{"compound": "film of Re3Ti on SiO2", "method": "ML-r2SCAN", "remark": "a learned potential made the glass; this method failed a lab check", "effective work function [eV]": 4.00}
{"compound": "Ba(AsF6)F", "space_group": "#2", "system": "Sn substitutional on Ba", "method": "ML-r2SCAN with HSE06 band edges", "remark": "further charges may be stable", "transition level above valence band (+1/0) [eV]": 2.26}
{"compound": "CaCoSn2Pb2O6", "space_group": "#1", "method": "ML-r2SCAN", "predicted band gap [eV]": 0.93}
{"compound": "interface of AlxGa1−xN (x = 0.9375) with CdxZn1−xO (x = 0.125), (0001) orientation, at the in-plane lattice constant of Al0.25Ga0.75N", "method": "ML-HSE06 with spin–orbit coupling", "remark": "this method failed a lab check", "hole barrier from the first layer into the second [eV]": -0.73}
{"compound": "Y8Al7CrO24", "space_group": "#2", "method": "ML-r2SCAN", "electronic permittivity": 4.00}
{"compound": "RbMg3CdSb2P", "space_group": "#10", "method": "ML-r2SCAN", "bulk modulus [GPa]": 34.2}
{"compound": "HfRu in contact with CdS (0001)", "method": "ML-r2SCAN with HSE06 band edges", "remark": "this method failed a lab check", "electron barrier [eV]": -0.16}
{"compound": "interface of In0.1875Al0.125Ga0.6875As with GaAs1−xPx (x = 0.4375), (001) orientation, at the in-plane lattice constant of InP", "method": "ML-HSE06 with spin–orbit coupling", "remark": "this method failed a lab check", "hole barrier from the first layer into the second [eV]": -0.05}
{"compound": "Sb-Zn-Te glass (33 at.% Zn and 31 at.% Te, balance Sb)", "method": "ML-r2SCAN+rVV10", "remark": "a learned potential made the glass", "Young's modulus [GPa]": 36.5}
{"compound": "GaN channel with a La0.6Ca0.4O1.3 dielectric", "method": "ML-r2SCAN with hybrid band edges", "remark": "a learned potential made the glass; this method failed a lab check", "electron barrier [eV]": 1.48}
{"compound": "FrCs7Cu16Sb7O", "space_group": "#143", "method": "ML-HSE06 with spin-orbit coupling", "predicted band gap [eV]": 0.39}
{"compound": "TbAgAl", "space_group": "#217", "method": "ML-r2SCAN", "formation energy [eV/atom]": -0.40}